Neural-network predictions for known or invented materials (not first-principles results)

According to ML-r2SCAN+U, Li2Nb3O3 (R-3m) has a reflectance at 550 nm of 45.2 %.
At the ML-r²SCAN level, Si$_2$CuAl$_9$ (P4/mmm) shows a reflectance at 550 nm of 84.6 %.
At the ML-r²SCAN level, SrAg$_2$Al$_2$ (I4/mmm) shows a reflectance at 550 nm of 70.9 %.
At the ML-r²SCAN level, Mg$_4$Mn$_2$Al$_2$InRh$_2$ (P$\bar{4}$m2) shows a reflectance at 550 nm of 56.1 %.
According to ML-r²SCAN, Mn$_3$Fe$_8$Sn$_6$Au$_2$ (P$\bar{4}$n2) has a reflectance at 550 nm of 52.5 %.
At the ML-r²SCAN level, Ca$_2$RhSn$_2$ (C2/m) shows a reflectance at 550 nm of 46.6 %.
According to ML-r²SCAN, Sr$_2$Ag$_2$Pd (C2/m) has a reflectance at 550 nm of 51.2 %.
According to ML-r²SCAN, Mg6RuIn (P1) has a reflectance at 550 nm of 63.7 %.
At the ML-r2SCAN+rVV10 level, Y6As5Te (C2/m) shows a reflectance at 550 nm of 35.8 %.
At the ML-r²SCAN level, Ca8RuIn2 (C2/m) shows a reflectance at 550 nm of 53.8 %.
According to ML-r²SCAN, Sc$_2$RhPt$_9$ (P4/mmm) has a reflectance at 550 nm of 61.4 %.
According to ML-r²SCAN, Mg$_4$NiAg$_2$ (R$\bar{3}$m) has a reflectance at 550 nm of 67.8 %.